Predictions of a model fitted to DFT (not simulated directly)

Calculations on Mg2Ge3O8 [C2/m] (temperature: 300) with ML-r²SCAN yield an isotopically pure average lattice thermal conductivity at room temperature (r2SCAN, BTE) of 18.8 W/m-K. With ML-r2SCAN+rVV10 with HSE06 band edges, we obtain for Ru (0001)/KMgF3 (110) an n-type barrier height of 3.57 eV. Calculations on the (11-22) surface of La14Sc2GeS25 [P-62m] (from the bulk band edges) with ML-r²SCAN yield an ionization potential (IP) of 4.98 eV. Calculations on BL Nb2PtS6 with ML-r2SCAN+rVV10 (remark: this method failed a lab check) yield a work of separation of 0.352 J/m².